Q: What does ML-r²SCAN+rVV10 give for bilayer InO(ONa) (remark: this method failed a lab check)?
A: The work of separation is 0.385 J/m².

Q: What does ML-r²SCAN+rVV10 give for a bilayer of In2Si4O11 (remark: this method failed a lab check)?
A: The work of separation is 0.312 J/m².

Task: estimate the ML-r²SCAN+rVV10 result for bilayer GaAs2 (remark: this method failed a lab check).
Answer: work of separation 0.322 J/m²

Task: estimate the ML-r²SCAN+rVV10 result for a bilayer of CrI3 (remark: this method failed a lab check).
Answer: work of separation 0.212 J/m²

Task: estimate the ML-r²SCAN+rVV10 result for bilayer MoZnTeO6 (remark: this method failed a lab check).
Answer: work of separation 0.539 J/m²

Task: estimate the ML-r²SCAN+rVV10 result for a bilayer of SrGeS3 (remark: this method failed a lab check).
Answer: work of separation 0.290 J/m²

Q: What does ML-r²SCAN+rVV10 give for a bilayer of TlAlP2S6 (remark: this method failed a lab check)?
A: The work of separation is 0.252 J/m².

Task: estimate the ML-r²SCAN+rVV10 result for a bilayer of AuSe (remark: this method failed a lab check).
Answer: work of separation 0.400 J/m²

Task: estimate the ML-r²SCAN+rVV10 result for bilayer PtBr2O6 (remark: this method failed a lab check).
Answer: work of separation 0.495 J/m²

Q: What does ML-r²SCAN+rVV10 give for a bilayer of CuSBr (remark: this method failed a lab check)?
A: The work of separation is 0.298 J/m².

Task: estimate the ML-r²SCAN+rVV10 result for a bilayer of LaS3 (remark: this method failed a lab check).
Answer: work of separation 0.303 J/m²

Q: What does ML-r²SCAN+rVV10 give for a bilayer of Ge2AsSe2 (remark: this method failed a lab check)?
A: The work of separation is 0.312 J/m².